## HgCd₃Nb₄O₁₄ [Pmna], V_O⁰ center, μ_O at the O-rich limit
ML-DFT-HSE06 results
E_form: 2.10 eV

## MgPt₅As [P4/mmm], V_As⁰ center, μ_As at the As-rich limit
ML-DFT-r2SCAN results
E_form: 3.40 eV

## Sr₂Ni₂GeN [Immm], V_Ge⁰ center, μ_Ge at the Ge-rich limit
ML-DFT-r2SCAN results
E_form: 2.98 eV

## Ti₅Sn₂H₈ [I4/mmm], V_Ti⁰ center, μ_Ti at the Ti-rich limit
ML-DFT-r2SCAN results
E_form: 1.93 eV

## La₂CrO₆ [C2/c], V_O⁰ center, μ_O at the O-rich limit
ML-DFT-r2SCAN results
E_form: 2.82 eV

## Ag₃TaO₄ [P-43n], V_O⁰ center, μ_O at the O-rich limit
ML-DFT-r2SCAN results
E_form: 3.14 eV

## TaCo2Al5 [I4/mmm], neutral Co vacancy, Co-rich
ML-DFT-r2SCAN results
E_form: 1.33 eV

## AgCd₂SmSe₂S₂ [Fmmm], V_Se⁰ center, μ_Se at the Se-rich limit
ML-r2SCAN+rVV10 results
E_form: 2.43 eV

## Sr2LaRhO6 [P21/c], neutral Sr vacancy, Sr-rich
ML-DFT-r2SCAN results
E_form: 7.27 eV

## Ba3Sc2Cr2V2O5 [I4/mmm], neutral V vacancy, V-rich
ML-DFT-r2SCAN results
E_form: 1.03 eV

## Sc₆Te₂Se [P-62m], V_Se⁰ center, μ_Se at the Se-rich limit
ML-r2SCAN+D4 results
E_form: 4.14 eV

## Nb₂VO₄ [P1], v_O⁰ center, μ_O at the O-rich limit
ML-r2SCAN+U results
E_form: 5.56 eV